Q: What does ML-DFT-r2SCAN give for rhombohedral CaDyZn8Cu2 [R-3m]?
A: The E_f is -0.3 eV per atom.

Q: What does ML-DFT-r2SCAN give for triclinic CaCrF6 [P-1]?
A: The E_f is -3.3 eV per atom.

Q: What does ML-r²SCAN+rVV10 give for CaLa2As2Te [P3m1]?
A: The E_f is -1.8 eV per atom.

Task: estimate the ML-r²SCAN+rVV10 result for tetragonal LaGe2S4 [I4/m].
Answer: E_f -1.0 eV per atom

Q: What does ML-DFT-r2SCAN give for ZrTi3Ga2Mo12 [P4/mmm]?
A: The E_f is -0.1 eV per atom.

Q: What does ML-r²SCAN+rVV10 give for Ce3Sc2Al3Ga4Br28 [P21]?
A: The E_f is -1.5 eV per atom.

Task: estimate the ML-r²SCAN+rVV10 result for tetragonal KEu2Sc2At2I9 [P-4m2].
Answer: E_f -1.6 eV per atom

Q: What does ML-r²SCAN+U give for ScAlInCoO6 [P212121]?
A: The E_f is -2.6 eV per atom.

Task: estimate the ML-DFT-r2SCAN result for rhombohedral Ca2CoMo3 [R-3m].
Answer: E_f 0.3 eV per atom

Task: estimate the ML-DFT-r2SCAN result for tetragonal LaZrAs [P4/nmm].
Answer: E_f -1.1 eV per atom

Q: What does ML-r²SCAN+U give for Mo3Ta8O24 [P-3m1]?
A: The E_f is -2.8 eV per atom.

Task: estimate the ML-DFT-r2SCAN result for rhombohedral Sr2Au9Bi [R-3m].
Answer: E_f -0.4 eV per atom

Task: estimate the ML-r²SCANh result for orthorhombic strontium metaniobate [Pnma].
Answer: E_f -3.2 eV per atom

Q: What does ML-DFT-HSE06 give for tetragonal ordered Sn0.2Ge0.8Hf [I-4]?
A: The E_f is -0.6 eV per atom.

Task: estimate the ML-HSEsol result for hexagonal Ca7H12Cl2 [P-6].
Answer: E_f -0.9 eV per atom

Q: What does ML-DFT-r2SCAN give for orthorhombic PdPtZnGa [Cmcm]?
A: The E_f is -0.6 eV per atom.